Estimated by a model fitted to DFT

monoclinic HfO2 (P21/c), nearest-neighbor pair of a cobalt interstitial and magnesium in place of one hafnium atom; ML-predicted HSE06 (remark: shallow levels aren't counted); +1/0 level, VBM-referenced: 2.08 eV
4H-SiC, H at an interstitial site in the first coordination shell of the Cl interstitial; ML-HSE06; reaction energy gain for Cl_i(-1) + H_i(-1) → Cl_i–H_i(-2): 0.09 eV